# Estimates from a network trained on simulations (not calculations)

Compound  Functional  Remark  Formation energy [eV/atom]
Ni<sub>57</sub>Au<sub>31</sub>Ti<sub>12</sub> amorphous alloy  ML-r²SCAN  a learned potential made the glass  -0.06